Estimates for ideal, clean interfaces

With ML-r2SCAN+rVV10, we obtain for Im-3m K(110) on Pm-3m TiRu(111) a work of separation (WoS) of 1.2 J/m^2.
Calculations on Pnma SrNbO3(101) on P-43m Cu3NbSe4(100) with ML-r2SCAN+rVV10 (remark: this method failed a lab check: work of separation) yield a work of separation (WoS) of 1.56 J/m^2.
With ML-r2SCAN+rVV10, we obtain for YCu5(10-10) grown on TiRe(100) a work of separation (WoS) of 4.04 J/m^2.
Calculations on Al(111) grown on PdGa(111) with ML-r2SCAN+rVV10 yield a work of separation (WoS) of 2.81 J/m^2.
With ML-r2SCAN+rVV10, we obtain for Fm-3m Co2FeGa(100) on Im-3m Li(100) a work of separation (WoS) of 2.45 J/m^2.
With ML-r2SCAN+rVV10, we obtain for Pnma TiB(101) on P6/mmm BaAg5(0001) a work of separation (WoS) of 2.65 J/m^2.
Calculations on SiTe2(0001) grown on KCl(100) with ML-r2SCAN+rVV10 (remark: this method failed a lab check: work of separation) yield a work of separation (WoS) of 0.18 J/m^2.
Calculations on TiN(001) in contact with YAlO3(010) with ML-r2SCAN+rVV10 (remark: this method failed a lab check: a work of adhesion's change between two substrates) yield an interfacial cleavage energy of 2.02 J/m^2.
With ML-r2SCAN+rVV10, we obtain for Al3Sc(111) on Sr2TiO4(001) (K2NiF4 structure) (remark: this method failed a lab check: a work of adhesion's change between two substrates) an interfacial cleavage energy of 0.99 J/m^2.
With ML-r2SCAN+rVV10, we obtain for SrSb2O6(11-20) grown on CdF2(110) a work of separation (WoS) of 1.36 J/m^2.
Calculations on Os(0001) in contact with TiB(101) with ML-r2SCAN+rVV10 (remark: this method has passed no lab check, and failed one on pairs that react) yield an interfacial cleavage energy of 4.55 J/m^2.
With ML-r2SCAN+rVV10, we obtain for Im-3m Nb(100) on I4/mcm CuAl2(101) a work of separation (WoS) of 3.92 J/m^2.
With ML-r2SCAN+rVV10, we obtain for LaLuO3(100) grown on BiScO3(010) a work of separation (WoS) of 2.44 J/m^2.
With ML-r2SCAN+rVV10, we obtain for InP(110) grown on MgTe2O5(110) a work of separation (WoS) of 0.58 J/m^2.
Calculations on NbGa3(112) grown on Nb(110) with ML-r2SCAN+rVV10 yield a work of separation (WoS) of 3.81 J/m^2.
With ML-r2SCAN+rVV10, we obtain for NiS(10-11) grown on monoclinic MoO2(10-1) a work of separation (WoS) of 1.46 J/m^2.